Machine-learning estimates, not calculations

With ML-r²SCAN+rVV10, we obtain for a P4₂/mnm CrO₂ (110)/P6₃/mmc GaS (0001) stack (remark: this method failed a lab check: work of separation) a work of separation of 0.5 J/m².

Calculations on an I4/mmm TiH₂ (101)/Fm3̄m LaTe (100) stack with ML-r²SCAN+rVV10 yield a work of separation of 1 J/m².

Calculations on Pm-3m ZrIr3(100) on Fm-3m Pd(100) with ML-r²SCAN+rVV10 yield a work of separation of 5.6 J/m².

With ML-r²SCAN+rVV10, we obtain for a P6₂22 TaGe₂ (101̄1)/Pm3̄m HoRh (110) stack a work of separation of 3 J/m².